Machine-learning estimates for materials that may not exist.

[ML-r2SCAN+rVV10 with HSE06 band edges] LaFeO3(100)/RbLuS2(10-14) stack: valence band discontinuity ΔEv (positive if higher in LaFeO3) = -1.43 eV
[ML-r2SCAN] Pd2AuAl [P63/mcm]: modulus of elasticity in shear = 49 GPa
[ML-r2SCAN+rVV10 with HSE06 band edges] CaTe(100)/BaCu2Se2(100) stack: valence band discontinuity ΔEv (positive if higher in CaTe) = -0.05 eV
[ML-HSE06] FeSb3(PO4)6 [R3, No. 146]: high-frequency dielectric constant = 2.77
[ML-r2SCAN with HSE06's shift] glassy SiS9 (remark: a learned potential made the glass; this method failed a lab check): predicted Tauc bandgap Eg = 2.55 eV
[ML-HSE06] HoLa2O4Br [P4/mmm], (102) surface, from the bulk band edges (remark: 4f levels left out): ionization energy = 5.97 eV
[ML-r2SCAN] Ba2Au7Al12 [P-6, No. 174]: predicted band gap = 0.00 eV
[ML-r2SCAN+rVV10] C6H4CdNO5P [P21/c, No. 14], (0 1 0)-oriented surface: γ_surf = 0.42 J/m2
[ML-r2SCAN] PdCd3 [P-3, No. 147], (0001)-oriented surface: γ_surf = 0.73 J/m2
[ML-HSE06+SOC] In0.625Ga0.375As0.125P0.875/In0.1875Ga0.8125As0.5625Sb0.4375 heterojunction (substrate: InP(001)) (remark: this method failed a lab check): valence band discontinuity ΔEv (positive if higher in In0.625Ga0.375As0.125P0.875) = -0.65 eV
[ML-r2SCAN] Ti7Al5Zn3Cr [R3, No. 146]: bulk modulus K = 113 GPa
[ML-r2SCAN+U and HSE06] BaFe2(PO4)2 [P21/c]: static εr = 8.9
[ML-r2SCAN+U] LiTcFeO4 [Imma, No. 74]: electron effective mass m* = 3.2 m0
[ML-r2SCAN] largely disordered HfPb in contact with a-HfO2 (remark: a learned potential made the glass): unrelaxed interfacial separation energy per unit area = 2.13 J/m2
[ML-r2SCAN] KPdIn6 [P4/mmm, No. 123], (1 0 0)-oriented surface: workfunction = 3.81 eV
[ML-r2SCAN with HSE06 band edges] Na5CaTaCu3P15 [P1, No. 1], tantalum antisite on the phosphorus site, in the growth that favours it most (remark: further charges may be stable): energy of defect formation with the Fermi level at the gap centre = 4.33 eV
[ML-r2SCAN+rVV10] ordered GaGeTe0.5S0.5As [R3m, No. 160]: bulk modulus K = 35.8 GPa
[ML-r2SCAN+rVV10] Te3Pd2Au4O18 [P42/mnm, No. 136]: bulk modulus K = 144 GPa
[ML-r2SCAN+rVV10] Pt2Zn3 [Cmcm, No. 63], (0 2 1)-oriented surface: workfunction = 4.55 eV
[ML-r2SCAN+rVV10] Ho6WO12 [R-3, No. 148], (4-3-11)-oriented surface: γ_surf = 1.42 J/m2
[ML-r2SCAN] TiTa5 [P42/mmc, No. 131]: E_f = 0.07 eV/atom
[ML-r2SCAN+U] CaNiO2 [Cmmm, No. 65]: E_f = -2.13 eV/atom
[an ML model of a learned potential] amorphous Ta50Si43Ca7 oxide: ρ_mass = 4.79 g/cm3
[ML-r2SCAN+rVV10] strontium magnesium tungstate [P21/c, No. 14], (1 1 -3)-oriented surface: γ_surf = 1.48 J/m2